Surrogate-model predictions

surrogate r2SCAN+rVV10 gives ZnS(110) [F4̄3m]/LaTaO₄(100) [P2₁/c] a work of separation W_sep of 0.87 J m-2. surrogate r2SCAN+rVV10 gives PdSb₂(111) [Pa3̄]/CuPN₂(100) [I4̄2d] (remark: this method failed a lab check: work of separation) a work of separation W_sep of 2.3 J m-2. surrogate r2SCAN+rVV10 predicts that PtSe₂(0001) [P3̄m1]/MoO₃(100) [Pnma] (remark: this method failed a lab check: work of separation) has a work of separation W_sep of 0.23 J m-2. surrogate r2SCAN+rVV10 predicts that RbHoS₂(112̄0) [R3̄m]/KNdTe₂(0001) [R3̄m] has a work of separation W_sep of 0.4 J m-2. surrogate r2SCAN+rVV10 predicts that Na(100) [Im3̄m]/MgSiAs₂(110) [I4̄2d] (remark: this method failed a lab check: work of separation) has a work of separation W_sep of 1.03 J m-2. surrogate r2SCAN+rVV10 predicts that RuO₂(101) [P4₂/mnm]/AuSn(101̄0) [P6₃/mmc] has a work of separation W_sep of 1.38 J m-2. surrogate r2SCAN+rVV10 gives Nb₃Au(100) [Pm3̄n]/Cs₂PtCl₆(111) [Fm3̄m] (remark: this method failed a lab check: work of separation) a work of separation W_sep of 1.64 J m-2. surrogate r2SCAN+rVV10 predicts that R-3m KTbS2(0001) on P-31m SrSb2O6(10-11) has a work of separation W_sep of 0.39 J m-2. surrogate r2SCAN+rVV10 gives Pd₇Se₂(101̄) [P2₁/c]/Zr₃Si(100) [P4₂/n] a work of separation W_sep of 4.31 J m-2. surrogate r2SCAN+rVV10 predicts that TiW(100) [Fd3̄m] [bcc (100)]/Mo₂GaC(0001) [P6₃/mmc] has a work of separation W_sep of 4.83 J m-2. surrogate r2SCAN+rVV10 predicts that BaHI(001) [P4/nmm]/CuAlSe₂(110) [I4̄2d] has a work of separation W_sep of 0.19 J m-2. surrogate r2SCAN+rVV10 gives AlGaAs₂(100) [P4̄m2] [zincblende (110)]/Gd₃BiO₃(100) [C2/m] a work of separation W_sep of 1.44 J m-2. surrogate r2SCAN+rVV10 gives NiMnSb(111) [F4̄3m]/Ti₅Al₂C₃(0001) [R3̄m] a work of separation W_sep of 3.41 J m-2. surrogate r2SCAN+rVV10 gives P63/mmc Ru(10-10) on I4/mmm Ca4As2O(101) (remark: this method failed a lab check: work of separation) a work of separation W_sep of 2.44 J m-2. surrogate r2SCAN+rVV10 predicts that WSi₂(001) [I4/mmm]/W₂B(101) [I4/mcm] has a work of separation W_sep of 4.7 J m-2. surrogate r2SCAN+rVV10 predicts that Fm-3m Cu(111) on Cmcm BaPdS2(010) (remark: this method failed a lab check: work of separation) has a work of separation W_sep of 1.08 J m-2. surrogate r2SCAN+rVV10 predicts that Tb(0001) [P6₃/mmc]/AlNbO₄(110) [C2/m] (remark: this method failed a lab check: work of separation) has a work of separation W_sep of 2.48 J m-2. surrogate r2SCAN+rVV10 predicts that Cu₁₅Si₄(110) [I4̄3d]/LaBi(100) [Fm3̄m] has a work of separation W_sep of 1.8 J m-2. surrogate r2SCAN+rVV10 gives Pnma BiCuS2(001) on Pnnm Bi2O2S(110) a work of separation W_sep of 0.53 J m-2. surrogate r2SCAN+rVV10 predicts that Cu(111) on Si₃N₄(101̄0) (β-silicon nitride type) (remark: this method failed its lab check) has a work of separation W_sep of 2.07 J m-2. surrogate r2SCAN+rVV10 gives Na₂S(111) [Fm3̄m]/LaBr₃(101̄0) [P6₃/m] a work of separation W_sep of 0.31 J m-2. surrogate r2SCAN+rVV10 gives ScNiBi(110) [F4̄3m]/LaYO₃(001) [Pnma] a work of separation W_sep of 2.03 J m-2. surrogate r2SCAN+rVV10 predicts that In(101) on andalusite-structured Al₂SiO₅(001) (remark: this method failed a lab check: a work of adhesion's change between two substrates) has a work of separation W_sep of 0.78 J m-2. surrogate r2SCAN+rVV10 predicts that SrF₂(111) [Fm3̄m]/CuI(101̄0) [P6₃mc] has a work of separation W_sep of 0.32 J m-2. surrogate r2SCAN+rVV10 predicts that TiB(101) [Pnma]/Pr₂O₂Se(011̄1) [P3̄m1] (remark: this method failed a lab check: work of separation) has a work of separation W_sep of 2.07 J m-2. surrogate r2SCAN+rVV10 gives Fm-3m YSe(100) on Fm-3m LaMg3(100) a work of separation W_sep of 1.09 J m-2. surrogate r2SCAN+rVV10 gives LaPb₃(111) [Pm3̄m]/Ti₅Al₂C₃(0001) [R3̄m] a work of separation W_sep of 2.73 J m-2. surrogate r2SCAN+rVV10 gives P63/mmc MoTe2(0001) on I-42d CuBSe2(101) a work of separation W_sep of 0.42 J m-2. surrogate r2SCAN+rVV10 gives Pm-3m LaSn3(110) on Fm-3m Li2Se(110) (remark: this method failed a lab check: work of separation) a work of separation W_sep of 0.56 J m-2. surrogate r2SCAN+rVV10 gives ThGe(100) [Fm3̄m]/FePt(100) [P4/mmm] a work of separation W_sep of 3.38 J m-2. surrogate r2SCAN+rVV10 predicts that I41/a CaMoO4(001) on I4/mcm Ba3SiO5(001) has a work of separation W_sep of 0.78 J m-2. surrogate r2SCAN+rVV10 predicts that Ca(111) on rock salt-structured ScN(001) (remark: this method failed its lab check) has a work of separation W_sep of 0.96 J m-2.